| Crystal | Symmetry | Case | Theory | Remark | Formation energy in the +1 charge state with the Fermi level at the valence band maximum [eV] |
|---|---|---|---|---|---|
| monoclinic Bi2O9Se3 | P21/c, no. 14 | Pb_Bi defect, in the growth that favours it most | ML-r²SCAN with HSE06 band edges | further charges may be stable | 0.15 |
| chalcopyrite AlGaP2 | - | Ho_Al defect, in the growth that favours it most | ML-r²SCAN with HSE06 band edges | further charges may be stable | 2.29 |
| monoclinic Ba2BiO6Sb | C2/m, no. 12 | Sn_Bi defect, in the growth that favours it most | ML-r²SCAN with HSE06 band edges | further charges may be stable | -1.21 |
| orthorhombic AlGaInSb3 | Imm2, no. 44 | H_i defect, in the growth that favours it most | ML-r²SCAN+rVV10 with HSE06 band edges | further charges may be stable | 1.58 |
| ScGa3N4 | Cm | Tb on Sc's site, in the growth that favours it most | ML-r²SCAN with HSE06 band edges | further charges may be stable | 0.58 |
| AsP5 | Cm | Ge on P's site, in the growth that favours it most | ML-r²SCAN+rVV10 with HSE06 band edges | further charges may be stable | 1.14 |
| cubic AlGa3Sb4 | P-43m, no. 215 | Si_Ga defect, in the growth that favours it most | ML-r²SCAN+rVV10 with HSE06 band edges | further charges may be stable | 0.27 |
| rhombohedral AlGaSe6Zn3 | R3, no. 146 | H_i defect, in the growth that favours it most | ML-r²SCAN with HSE06 band edges | further charges may be stable | 0.33 |
| monoclinic Mg4O5Zn | C2/m, no. 12 | vanadium atom occupying a Mg lattice site, in the growth that favours it most | ML-r²SCAN with HSE06 band edges | further charges may be stable | -2.20 |
| cubic Mg3N2 | Ia-3, no. 206 | Te_Mg defect, in the growth that favours it most | ML-r²SCAN with HSE06 band edges | further charges may be stable | 2.09 |
| orthorhombic Cu2RbS4V | Ama2, no. 40 | As_S defect, in the growth that favours it most | ML-r²SCAN with HSE06 band edges | further charges may be stable | 0.92 |
| monoclinic Ag2MgSSe3Si | Cm, no. 8 | Cl_S defect, in the growth that favours it most | ML-r²SCAN with HSE06 band edges | further charges may be stable | 0.21 |
| orthorhombic Al3Ca4KO9 | Ama2, no. 40 | H_i defect, in the growth that favours it most | ML-r²SCAN with HSE06 band edges | further charges may be stable | -1.93 |
| monoclinic As3SbSi2Zn2 | C2, no. 5 | H_i defect, in the growth that favours it most | ML-r²SCAN with HSE06 band edges | further charges may be stable | 1.19 |
| rhombohedral ErNaS2 | R-3m, no. 166 | Hf_Er defect, in the growth that favours it most | ML-r²SCAN with HSE06 band edges | further charges may be stable | -2.41 |
| triclinic Ca4N4Ti | P-1, no. 2 | Y_Ca defect, in the growth that favours it most | ML-r²SCAN with HSE06 band edges | further charges may be stable | -1.75 |